Surrogate-model predictions

{"formula": "tetragonal SnO2(101)/chalcopyrite AgGaTe2(110) junction", "xc": "ML-estimated r2SCAN+rVV10", "work of separation [J/m²]": 0.7}
{"formula": "Fm-3m YSe(100) on Fm-3m HgF2(110)", "xc": "ML-estimated r2SCAN+rVV10", "remark": "this method failed a lab check: work of separation", "work of separation [J/m²]": 4.8}
{"formula": "FeB-type TiB(101)/body-centered cubic Ta(110) junction", "xc": "ML-estimated r2SCAN+rVV10", "work of separation [J/m²]": 4.5}
{"formula": "Pm-3m MgAu(100) on C2/m TaSb2(20-1)", "xc": "ML-estimated r2SCAN+rVV10", "work of separation [J/m²]": 1.7}
{"formula": "antifluorite Na2O(110)/orthorhombic CaZrO3(010) junction", "xc": "ML-estimated r2SCAN+rVV10", "work of separation [J/m²]": 1.7}
{"formula": "cubic Nb3Pt(100)/tetragonal WSi2(001) junction", "xc": "ML-estimated r2SCAN+rVV10", "work of separation [J/m²]": 4.5}
{"formula": "tetragonal BiOI(001)/tetragonal AgAlSe2(101) junction", "xc": "ML-estimated r2SCAN+rVV10", "work of separation [J/m²]": 0.2}
{"formula": "hexagonal YGa2(11-20)/cubic HoTe(100) junction", "xc": "ML-estimated r2SCAN+rVV10", "work of separation [J/m²]": 1.4}
{"formula": "Fm-3m PaN(100) on Fd-3m Bi2Ir2O7(100)", "xc": "ML-estimated r2SCAN+rVV10", "work of separation [J/m²]": 4.4}
{"formula": "chalcopyrite CuAlTe2(001)/tetragonal CdZnTe2(001) [zincblende (100)] junction", "xc": "ML-estimated r2SCAN+rVV10", "work of separation [J/m²]": 0.4}
{"formula": "AgMg(110) on top of SrHfO3(001) (orthorhombic perovskite type)", "xc": "ML-estimated r2SCAN+rVV10", "remark": "this method failed a lab check: a work of adhesion's change between two substrates", "work of separation [J/m²]": 1.3}
{"formula": "tetragonal FePt(101)/cubic Li2Se(111) junction", "xc": "ML-estimated r2SCAN+rVV10", "remark": "this method failed a lab check: work of separation", "work of separation [J/m²]": 0.8}
{"formula": "fcc Cu(100)/tetragonal RuIn3(001) junction", "xc": "ML-estimated r2SCAN+rVV10", "remark": "this method failed a lab check: work of separation", "work of separation [J/m²]": 2.2}
{"formula": "tetragonal CsN3(112)/B1 MgO(100) junction", "xc": "ML-estimated r2SCAN+rVV10", "work of separation [J/m²]": 0.5}
{"formula": "tetragonal PdHg(101)/orthorhombic Nb5B6(010) junction", "xc": "ML-estimated r2SCAN+rVV10", "work of separation [J/m²]": 3.3}
{"formula": "Fe2P-type Pd2Si(0001)/hexagonal WSe2(0001) junction", "xc": "ML-estimated r2SCAN+rVV10", "remark": "this method failed a lab check: work of separation", "work of separation [J/m²]": 0.9}
{"formula": "hexagonal Cd(0001)/orthorhombic Pd3B(010) junction", "xc": "ML-estimated r2SCAN+rVV10", "work of separation [J/m²]": 2.6}
{"formula": "P4/nmm TaMoN(001) on I4/mmm Dy2O2Te(101)", "xc": "ML-estimated r2SCAN+rVV10", "remark": "this method failed a lab check: work of separation", "work of separation [J/m²]": 1.1}
{"formula": "cubic LaH2(111)/bcc Cr(100) junction", "xc": "ML-estimated r2SCAN+rVV10", "work of separation [J/m²]": 1.4}
{"formula": "Cu3Au(111) on top of SiO2(001) (α-cristobalite structure)", "xc": "ML-estimated r2SCAN+rVV10", "remark": "this method failed a lab check: a work of adhesion's change between two substrates", "work of separation [J/m²]": 1.5}
{"formula": "3C-Ag(100)/trigonal Ge2Sb2Te5(0001) junction", "xc": "ML-estimated r2SCAN+rVV10", "remark": "this method failed a lab check: work of separation", "work of separation [J/m²]": 0.9}
{"formula": "body-centered cubic Nb(110)/cubic Xe(110) junction", "xc": "ML-estimated r2SCAN+rVV10", "remark": "this method failed a lab check: work of separation", "work of separation [J/m²]": 0.2}
{"formula": "orthorhombic Zr3AlN(010)/orthorhombic LaScO3(001) junction", "xc": "ML-estimated r2SCAN+rVV10", "remark": "this method failed a lab check: work of separation", "work of separation [J/m²]": 2.2}
{"formula": "I-4 Ni3P(110) on I-42d ZnGeP2(110)", "xc": "ML-estimated r2SCAN+rVV10", "remark": "this method failed a lab check: work of separation", "work of separation [J/m²]": 1.8}